Estimated by a model fitted to DFT

InGaZnO4 (P2/m), Al on In's site next to Te on O's site, an ordered alloy by ML-HSE06 => binding energy when E_F lies at mid-gap 0.46 eV
bixbyite In2O3, complex of the Cl_O substitutional defect and Al at a site normally held by In at nearest-neighbour separation by ML-predicted HSE06 => binding energy when E_F lies at mid-gap 0.38 eV
baddeleyite-type HfO2, first-neighbour pair formed by an extra Fe atom between lattice sites and C on the Hf sublattice by ML-estimated HSE06 => binding energy with the Fermi level at mid-gap 1.74 eV
rutile GeO2, Ti substituting for Ge immediately neighbouring a vacancy on the O sublattice by surrogate HSE06 => fixed-charge binding energy (q = 0) 0.02 eV
α-quartz SiO2 (P3221), complex of substitutional Zn on the Si sublattice and an O vacancy by surrogate HSE06 => binding energy (positive if they attract) (Zn_Si(-2) + v_O(0) → Zn_Si–v_O(-2)) 0.83 eV
beta-Ga2O3, Te on O's site next to Zr on Ga's site by ML-predicted HSE06 => energy gain upon Te_O(0) + Zr_Ga(+1) → Te_O–Zr_Ga(+1) -0.23 eV
silicon, N_Si-Cu_i pair by ML-estimated HSE06 => binding energy (Fermi level at the valence band's top) 0.12 eV
monoclinic ZrO2, nearest-neighbor pair of lutetium on the zirconium site and a Hf_Zr substitution by ML-HSE06 => binding energy of the -1 complex 0 eV